ML-DFT (r2SCAN) gives the neutral V_Au defect in Co-Pd-Pt-Au compound CoPdPtAu [Pm, no. 6] (Au-rich limit) a ΔE_f of 0.95 eV. ML-DFT (r2SCAN) gives the neutral V_Cl defect in Cl3NS3Sc4 [P63mc, no. 186] (Cl-rich limit) a ΔE_f of 4.31 eV. ML-r2SCAN+rVV10 predicts that the neutral V_Ge defect in GeSr5Te3 [Cmcm, no. 63] (Ge-rich limit) has a ΔE_f of 2.20 eV. ML-DFT (r2SCAN) predicts that the neutral V_Co defect in W-Co-Pd compound WCoPd [Pmmn, no. 59] (Co-rich limit) has a ΔE_f of 1.96 eV. ML-DFT (r2SCAN) predicts that the neutral V_La defect in La-Pt-Ga compound La2PtGa7 [P4mm, no. 99] (La-rich limit) has a ΔE_f of 3.79 eV. ML-DFT (r2SCAN) gives the neutral V_Ag defect in Ag2CuPSe4 [P4/n, no. 85] (Ag-rich limit) a ΔE_f of 0.21 eV. ML-DFT (r2SCAN) gives the neutral V_Te defect in palladium telluride Pd3Te4 [Fd-3m, no. 227] (Te-rich limit) a ΔE_f of 1.44 eV. ML-DFT (r2SCAN) predicts that the neutral V_Al defect in gallium aluminum oxide GaAl3O6 [P-1, no. 2] (Al-rich limit) has a ΔE_f of 12.90 eV. ML-r2SCAN+rVV10 gives the neutral V_S defect in As2La4SSi [P2/m, no. 10] (S-rich limit) a ΔE_f of 5.30 eV. ML-r2SCAN+rVV10 gives the neutral V_S defect in Lu3Pd4S24Si3Ta12 [Amm2, no. 38] (S-rich limit) a ΔE_f of 2.88 eV. ML-DFT (r2SCAN) predicts that the neutral V_O defect in lithium platinum scandium oxide Li3PtSc3O8 [R-3m, no. 166] (O-rich limit) has a ΔE_f of 3.34 eV. ML-r2SCAN+U predicts that the neutral V_N defect in Cu(NO3)2 (copper nitrate) [Pmc21, no. 26] (N-rich limit) has a ΔE_f of 2.19 eV. ML-DFT (r2SCAN) predicts that the neutral Vac_Ir defect in B4Ba2Ir4VZn6 [Amm2, no. 38] (Ir-rich limit) has a ΔE_f of 2.95 eV. ML-DFT (r2SCAN) gives the neutral V_N defect in beryllium scandium nitride Be3ScN3 [P-6m2, no. 187] (N-rich limit) a ΔE_f of 4.15 eV. ML-DFT (r2SCAN) gives a neutral Mn vacancy in MnPtCo2 [P-3m1] (Mn-rich) a ΔE_f of 1.79 eV. ML-DFT (r2SCAN) gives a neutral Sr vacancy in SrNdGaO4 [Pna21] (Sr-rich) a ΔE_f of 9.29 eV. ML-DFT-PBEsol predicts that the neutral V_Hf defect in Hf-Ni-Au compound HfNi2Au [P4/mmm, no. 123] (Hf-rich limit) has a ΔE_f of 2.89 eV. ML-r2SCAN+rVV10 gives the neutral V_Mg defect in magnesium cobalt oxide Mg3CoO4 [Cmmm, no. 65] (Mg-rich limit) a ΔE_f of 6.25 eV. ML-r2SCAN+rVV10 gives the neutral V_Ca defect in matlockite-type calcium hydride bromide (Ca-rich limit) a ΔE_f of 6.87 eV. ML-DFT (r2SCAN) predicts that the neutral Vac_O defect in NaO24Sr7Ta4V4 [P1, no. 1] (O-rich limit) has a ΔE_f of 5.74 eV. ML-DFT (r2SCAN) gives the neutral V_Cu defect in Ca-La-Ga-Cu compound CaLaGa3Cu3 [C2/m, no. 12] (Cu-rich limit) a ΔE_f of 0.73 eV. ML-r2SCAN+rVV10 gives a neutral Se vacancy in As2TeSe6 [C2/m] (Se-rich) a ΔE_f of 0.40 eV. ML-DFT (r2SCAN) predicts that a neutral Mg vacancy in MgB [Cmcm] (Mg-rich) has a ΔE_f of 1.40 eV. ML-r2SCAN+rVV10 predicts that the neutral V_Se defect in HgSe (mercuric selenide) [P2/m, no. 10] (Se-rich limit) has a ΔE_f of 1.19 eV. ML-DFT (r2SCAN) predicts that the neutral V_Ge defect in hafnium manganese germanide HfMn6Ge4 [R-3m, no. 166] (Ge-rich limit) has a ΔE_f of 2.05 eV. ML-DFT (r2SCAN) predicts that the neutral V_H defect in H11C7BrN6 [P6322, no. 182] (H-rich limit) has a ΔE_f of 1.82 eV. ML-DFT (r2SCAN) gives the neutral V_Ni defect in Ni-Pt-Sn compound Ni2Pt2Sn [Fdd2, no. 43] (Ni-rich limit) a ΔE_f of 0.29 eV. ML-DFT (r2SCAN) gives the neutral V_Mg defect in MgSe (magnesium selenide) [P63mc, no. 186] (Mg-rich limit) a ΔE_f of 5.87 eV. ML-r2SCAN+rVV10 gives the neutral V_Se defect in As2Se2Te [Pmn21, no. 31] (Se-rich limit) a ΔE_f of 1.22 eV. ML-DFT (r2SCAN) predicts that the neutral V_Y defect in Y-Rh-Zn compound Y10RhZn3 [P63/mmc, no. 194] (Y-rich limit) has a ΔE_f of 1.59 eV. ML-DFT (r2SCAN) gives the neutral V_Ge defect in olivine-type Ca2GeS4 (Ge-rich limit) a ΔE_f of 4.21 eV. ML-DFT (r2SCAN) gives the neutral V_Pd defect in Au20La2Pd10Y3Zr6 [Immm, no. 71] (Pd-rich limit) a ΔE_f of 1.34 eV.